Estimates for ideal, clean interfaces

crystal & theory & remark & work of separation [J/m²] \\
\hline
cubic Sc₃InN(110)/rhombohedral Ba₂BiSbO₆(11-20) interface & ML-r2SCAN+rVV10 & this method failed a lab check: work of separation & 3.99 \\
Sr(111)/MoB₂(10−14) & ML-r2SCAN+rVV10 & this method has passed no lab check, and failed one on pairs that react & 2.22 \\